Estimated by a model fitted to DFT

LiTaO3 (R3c), Br on the O site paired with a O vacancy in charge state +3, rhombohedral; surrogate r2SCAN; long-range migration barrier 2.44 eV
cubic Y2O3, Ti on Y's site next to interstitial Cu; ML-estimated HSE06; energy gain upon Ti_Y(0) + Cu_i(-1) → Ti_Y–Cu_i(-1) 0.78 eV
monoclinic ZrO2, W on Zr's site next to interstitial Cu; ML-estimated HSE06 (remark: shallow levels aren't counted); transition level for -2/-3 relative to the VBM 5.12 eV
zinc-blende GaAs (F-43m), nearest-neighbor pair of substitutional tin on the gallium sublattice and phosphorus substituting for gallium; surrogate HSE06 (remark: shallow levels aren't counted); (+3/+1) level measured from the valence band maximum 0.49 eV
diamond cubic Si, complex of Pd at a Si site and a Ni atom at an interstitial site; ML-estimated HSE06; complex binding energy, Pd_Si(+1) + Ni_i(0) → Pd_Si–Ni_i(+1) 0.41 eV
SnO2 (P42/mnm), Be hopping via vacancies, rutile, on Sn's site, paired with a vacancy of Sn, charge -6; ML-r2SCAN; hopping barrier for long-range diffusion 1.8 eV
θ-Al2O3, substitutional magnesium on the aluminum sublattice paired with sulfur in place of one oxygen atom; ML-predicted HSE06 (remark: shallow levels aren't counted); transition level above valence band (+4/+2) 0.81 eV
β-Ga2O3 (C2/m), Re on Ga's site next to Zn on Ga's site; ML-HSE06 (remark: shallow levels aren't counted); 0/-1 thermodynamic level (from VBM) 4.02 eV
GaN, F interstitial in the +1 charge state, wurtzite; ML-r2SCAN; energy barrier for diffusion (excluding formation) 1.78 eV
HfZrO4 (Pc), gold migration by the interstitial mechanism, ordered ferroelectric, charge +1; estimated r2SCAN; migration enthalpy 1.23 eV
4H-SiC (P63mc), nearest-neighbour configuration of F on the C sublattice and substitutional Cr on the Si site; surrogate HSE06; charge-neutral pair binding energy 2.3 eV
alpha-quartz GeO2 (P3121), Al_Ge-Mn_i pair; ML-estimated HSE06; binding energy (positive if they attract) (Fermi level at the host's own trapped hole's level) 0.63 eV
cubic BN, Fe_i defect as a nearest neighbour of I occupying one N site; ML-estimated HSE06; fixed-charge binding energy for I_N(+2) + Fe_i(+2) → I_N–Fe_i(+4) -2.41 eV
hexagonal La2O3, Fe atom occupying a La site paired with Sn in place of one La atom; surrogate HSE06; binding energy (positive if they attract) (Fe_La(-3) + Sn_La(-3) → Fe_La–Sn_La(-6)) -0.54 eV
alpha-quartz SiO2 (P3221), substitutional O on the Si site and the Na_i defect side by side; ML-predicted HSE06; complex binding energy, O_Si(-2) + Na_i(+1) → O_Si–Na_i(-1) 4.07 eV
monoclinic HfO2, Al_Hf substitutional defect paired with the Fe_Hf substitutional defect at nearest-neighbour distance; ML-estimated HSE06; neutral complex dissociation energy 0.67 eV
bixbyite In2O3, Ta_int [+3]; ML-estimated r2SCAN; migration barrier 1.71 eV
hafnon, HfSiO4, nearest-neighbour configuration of a single Mg atom replacing Si and Zr occupying one Hf site; ML-estimated HSE06; energy gain upon Mg_Si(0) + Zr_Hf(0) → Mg_Si–Zr_Hf(0) 0.27 eV
orthorhombic Si2N2O, diffusing Fe interstitials carrying total charge +1; estimated r2SCAN; migration energy 0.46 eV
zinc-blende ZnS (F-43m), complex of substitutional B on the Zn sublattice and substitutional P on the Zn sublattice; ML-HSE06 (remark: shallow levels aren't counted); ε(+2/0) measured down from the conduction band edge 1.53 eV
CdTe, +1 state of Sc interstitial, zinc-blende; ML-r2SCAN; migration barrier 0.78 eV
bulk 2H-WS2, +3 state of interstitial In; ML-predicted r2SCAN; long-range migration barrier 1.34 eV
GaSb, Mo interstitial in charge state +2, zinc-blende; ML-estimated r2SCAN; migration barrier 0.96 eV
2H-WSe2, nearest-neighbor pair of nitrogen in place of one selenium atom and substitutional cadmium on the tungsten sublattice; estimated HSE06; pair binding energy at total charge -2 0 eV
wurtzite BeO, Hf on Be's site next to Li on Be's site; surrogate HSE06; complex binding energy, Hf_Be(+1) + Li_Be(-1) → Hf_Be–Li_Be(0) 0.88 eV
CuAu-I ordered InGaAs2, Nb substituting for Ga immediately neighbouring the H_i defect, an ordered alloy; ML-estimated HSE06; equilibrium binding energy at mid-gap 0.27 eV
CaF2 (Fm-3m), C on F's site next to C on F's site; ML-predicted HSE06; binding energy (positive if they attract) (C_F(-2) + C_F(-2) → C_F–C_F(-4)) -1.06 eV
crystalline InGaZnO4, with Ga and Zn ordered in rows, cadmium atom occupying a gallium site paired with zinc replacing a gallium atom; ML-predicted HSE06; fixed-charge binding energy (q = +1) 0.23 eV
ZrSiO4 (I41/amd), substitutional P on the Si sublattice beside Mg at a Zr site; ML-predicted HSE06 (remark: shallow levels aren't counted); ε(+2/+1) referenced to the valence band edge 0.14 eV
Sc2O3, S_int with charge 0, bixbyite; estimated r2SCAN; migration barrier 1.34 eV
β-Si3N4, nearest-neighbour configuration of the Na_i defect and Zn substituting for Si; surrogate HSE06 (remark: shallow levels aren't counted); thermodynamic charge transition level (0/-1) from the valence band 0.82 eV
SiGe, ordered as zinc blende (the real alloy is random), extra, interstitial Li atom beside an As atom occupying a Si site; estimated HSE06 (remark: shallow levels aren't counted); position of the +2/0 level above the VBM 0.84 eV